Estimates, from a fitted model

For each compound: ML-estimated fundamental band gap [eV]; ML-estimated bulk modulus B [GPa]
thallium dilead pentabromide (TlPb₂Br₅): 3.26 19
SrH₂C₆SO₄: 3.41 27
MnSb₁.₇Ru₀.₃WO₇: 2.02 68
Ba4Se3O: 3.11 43
Rb₀.₉K₀.₁F: 9.93 28
K₀.₆Na₀.₄AsSe₂ [Cc]: 1.86 17
K₀.₉₄Rb₀.₀₆BaB₅O₉: 4.09 37
LiVCo0.9Cu0.1O4: 2.15 100
Ga1 Se8 Ti4: 0.21 73
Li₀.₆V₀.₄S₂: 1.56 25
Ag₁.₈S₀.₈Se₀.₂ [Fm3̄m]: 0.82 60
Zn0.05Pt0.95Se2: 0.96 53
Nb₀.₆Ti₀.₄Se₃: 0.50 41
Ge₀.₀₄O₀.₉₆: 3.18 10
La0.53Ga0.37Al0.1As [F-43m]: 0.63 72
GeAs1.9P0.1: 1.11 34